# Machine-learning estimates (not first-principles results)

[ML-PBEsol] orthorhombic GeMnNi₂ in Pmmm: ρ(300 K) = 22.9 μΩ-cm
[ML-DD-RSH-CAM] TiSi5O12 in C2, H on O's site (remark: further charges may be stable): charge-state transition level (0/1+) referenced to the VBM = 5.43 eV
[ML-r2SCAN with HSE06 band edges] CdS(101̄0)/Ti₃Pd₅ interface (remark: this method failed a lab check): electron injection barrier = 0.12 eV
[ML-HSE06 + spin-orbit coupling] In₀.₅Al₀.₃₁₂₅Ga₀.₁₈₇₅P/In₀.₁₂₅Al₀.₈₇₅P heterojunction on In₀.₃₇₅Al₀.₆₂₅P(001) (remark: this method failed a lab check): VBO (In₀.₅Al₀.₃₁₂₅Ga₀.₁₈₇₅P − In₀.₁₂₅Al₀.₈₇₅P) = 0.23 eV
[ML-r2SCAN] monoclinic Mg₂MoO₅ in C2/c: estimated bandgap energy = 2.52 eV
[an ML model of a dielectric-dependent hybrid + spin-orbit coupling] β-Al₀.₅Ga₁.₅O₃/β-In₀.₅Ga₁.₅O₃ heterojunction on β-In₀.₂₅Ga₁.₇₅O₃(2̄01) (remark: this method failed a lab check): CBO (β-In₀.₅Ga₁.₅O₃ − β-Al₀.₅Ga₁.₅O₃) = -0.40 eV
[ML-r2SCAN] HfZrSbN in P4mm: formation energy per atom = -1.21 eV atom⁻¹
[ML-HSE06 + spin-orbit coupling] GaAs₀.₅Sb₀.₅/In₀.₇₅Al₀.₂₅As₀.₅P₀.₅ heterojunction on In₀.₇₅Al₀.₂₅As(001) (remark: this method failed a lab check): CBO (In₀.₇₅Al₀.₂₅As₀.₅P₀.₅ − GaAs₀.₅Sb₀.₅) = 0.02 eV
[ML-r2SCAN] trigonal As₂MgO₆Ti(0001) in P3m1: surface energy = 0.32 J/m^2
[ML-HSE06] V3Cu3BRhF24 in P2: optical permittivity ε_opt = 2.74
[ML-DD-r2SCANH with spin-orbit coupling] hexagonal Al₃In₂N₅ in P6₃/mmc: estimated bandgap energy = 2.45 eV
[ML-r2SCAN with HSE06's shift] amorphous Si23Se68Te9 (remark: a learned potential made the glass; this method failed a lab check): estimated optical band gap (Tauc) = 1.63 eV
[ML-r2SCAN] amorphous Y51Al49 oxide (remark: a learned potential made the glass): static relative permittivity = 13.7
[ML-r2SCAN] Ba2LaCu2TaO8 in P4/mmm: mh* = 0.57 mₑ
[ML-r2SCAN with HSE06 band edges] trigonal O₂SSeSr₂Zn₂ in P3m1, phosphorus-on-oxygen substitution (P_O) (remark: further charges may be stable): charge-state transition level (1-/0) referenced to the VBM = 1.69 eV
[ML-r2SCAN] orthorhombic AlEr₄S₂ in Cmcm: formation energy per atom = -1.42 eV atom⁻¹